Machine-learning estimates, not calculations

compound	space group	system	method	remark	result
hexagonal La2O3	P-3m1	titanium on the lanthanum site paired with a hydrogen atom at an interstitial site	ML-HSE06	shallow levels aren't counted	transition level above valence band (0/-1) 4.17 eV
MgO	-	complex of interstitial vanadium and an iron-for-magnesium substitution	surrogate HSE06	shallow levels aren't counted	(4+/3+) level relative to the valence band maximum 1.43 eV
2H-WSe2	P63/mmc	complex of N replacing a Se atom and a Si atom occupying a W site	ML-HSE06	shallow levels aren't counted	location of ε(-1/-2) above the valence band edge 0.85 eV
4H-SiC	-	Ag on the Si site paired with a Co atom at an interstitial site	ML-predicted HSE06	shallow levels aren't counted	energy of the 0/-1 transition above the valence band top 1.51 eV